Machine-learning estimates, not calculations

Compound  Functional  Remark  Interfacial work of separation [J m⁻²]
CuGaSe₂(101) [I4̄2d]/Sr₂NBr(0001) [R3̄m] interface  ML-r2SCAN+rVV10  -  0.4
YB₆(110) [Pm3̄m]/Ba₂ZrO₄(001) [I4/mmm] interface  ML-r2SCAN+rVV10  this method failed a lab check: work of separation  1.27
HgIn(101̄4) [R3̄m]/ZnS(101̄0) [P6₃mc] [4H polytype] interface  ML-r2SCAN+rVV10  this method failed a lab check: work of separation  0.8
Y₄C₅(110) [Pbam]/LiPb(101̄1) [R3̄m] interface  ML-r2SCAN+rVV10  -  1.42
Fd-3m LaRu2(100) on Fm-3m Co2MnSi(110)  ML-r2SCAN+rVV10  -  3.49
Co₂MnGe(111) [Fm3̄m]/In(001) [I4/mmm] interface  ML-r2SCAN+rVV10  -  2.95
LaH₂(111) [Fm3̄m]/LaCuOS(001) [P4/nmm] interface  ML-r2SCAN+rVV10  this method failed a lab check: work of separation  1.41
Ir(111) [Fm3̄m]/ZnAl₂S₄(111) [Fd3̄m] interface  ML-r2SCAN+rVV10  this method failed a lab check: work of separation  1.9
Sm(0001) [P6₃/mmc]/Sr₂Sn(101) [Pnma] interface  ML-r2SCAN+rVV10  this method failed a lab check: work of separation  1.42
ThO₂(111) [Fm3̄m]/SrY₂O₄(001) [Pnma] interface  ML-r2SCAN+rVV10  -  1.06
ZrB₁₂(111) [Fm3̄m]/Mo₂C(010) [Pbcn] interface  ML-r2SCAN+rVV10  -  5.29
Mo₃Si(100) [Pm3̄n]/CaAg(010) [Cmcm] interface  ML-r2SCAN+rVV10  -  2.34
ThTe(100) [Pm3̄m]/FeGa₃(001) [P4₂/mnm] interface  ML-r2SCAN+rVV10  this method failed a lab check: work of separation  3.39
I4/mmm Ba3In2O6(001) on Pnma ThS2(100)  ML-r2SCAN+rVV10  -  0.39
TiO₂(101) [P4₂/mnm]/KSmS₂(0001) [R3̄m] interface  ML-r2SCAN+rVV10  -  0.28
MoP(101̄0) [P6̄m2]/YCuO₂(101̄0) [P6₃/mmc] interface  ML-r2SCAN+rVV10  this method failed a lab check: work of separation  0.93
HfW₂(110) [Fd3̄m]/CdZnTe₂(112) [P4̄m2] [zincblende (110)] interface  ML-r2SCAN+rVV10  this method failed a lab check: work of separation  2.27
Cu3Au(111) on C(001) (diamond structure)  ML-r2SCAN+rVV10  this method failed its lab check  2.32
Ru(0001) on ZrSi(111) (FeB structure)  ML-r2SCAN+rVV10  this method has passed no lab check, and failed one on pairs that react  4.08
Ti(101̄1) [P6₃/mmc]/Ti₂GaN(0001) [P6₃/mmc] interface  ML-r2SCAN+rVV10  -  4.55
Pd₄S(100) [P4̄2₁c]/CdP₂(100) [Pna2₁] interface  ML-r2SCAN+rVV10  this method failed a lab check: work of separation  2.39
CoSi(100) [P2₁3]/PbClF(001) [P4/nmm] interface  ML-r2SCAN+rVV10  this method failed a lab check: work of separation  0.47
Pm-3m VIr3(100) on Pbam Y4C5(100)  ML-r2SCAN+rVV10  -  2.93
Na(111) [Im3̄m]/V₃Sb(100) [Pm3̄n] interface  ML-r2SCAN+rVV10  -  1.13
Fm-3m Rb2Se(110) on R-3m Sr2NBr(10-14)  ML-r2SCAN+rVV10  -  0.39
Pt₂Ge(101̄0) [P6̄2m]/PdGe(111) [Pnma] interface  ML-r2SCAN+rVV10  -  2.81
Fm-3m Ac(111) on P63/mmc Er(0001)  ML-r2SCAN+rVV10  -  1.87
ScS(100) [Fm3̄m]/Mg₄Nb₂O₉(0001) [P3̄c1] interface  ML-r2SCAN+rVV10  this method failed a lab check: work of separation  0.68
NdHg(111) [Pm3̄m]/Bi(011̄2) [R3̄m] interface  ML-r2SCAN+rVV10  -  1.54
LaCu₂(0001) [P6/mmm]/HfSi₂(010) [Cmcm] interface  ML-r2SCAN+rVV10  -  3.26
Ti₃Al(101̄0) [P6₃/mmc]/SnO₂(101) [P4₂/mnm] interface  ML-r2SCAN+rVV10  this method failed a lab check: work of separation  5.61
C(0001) [P6₃/mmc]/TaN(112̄0) [P6̄2m] interface  ML-r2SCAN+rVV10  -  0.45